Surrogate-model predictions for materials that may not exist

compound & method & remark & band offset VBM(first layer) − VBM(second layer) [eV] \\
\hline
CaHfO$_{3}$/LaSc$_{0.75}$Al$_{0.25}$O$_{3}$ interface, strained to SrTiO$_{3}$ (001) & an ML model of a dielectric-dependent hybrid + SOC & this method failed a lab check & -0.5 \\